Q: What does an ML model of a dielectric-dependent hybrid with spin–orbit coupling give for β-Ga1.25Al0.75O3/β-Al0.25In0.5Ga1.25O3, pseudomorphic on β-Al0.5Ga1.5O3(−201) (remark: this method failed a lab check)?
A: The conduction band discontinuity ΔEc (positive if higher in β-Al0.25In0.5Ga1.25O3) is -0.7 eV.

Task: estimate the ML-r2SCAN result for a single aluminum impurity atom in ω-hafnium.
Answer: solution enthalpy referenced to the pure solute element -0.5 eV

Task: estimate the ML-r2SCAN result for AlHo3Si2Zn3 (031) [Amm2, no. 38].
Answer: specific surface energy 1.4 J/m²

Q: What does ML-r2SCAN+rVV10 give for double-layer GaGeTe (remark: this method failed a lab check)?
A: The W_sep is 0.25 J/m².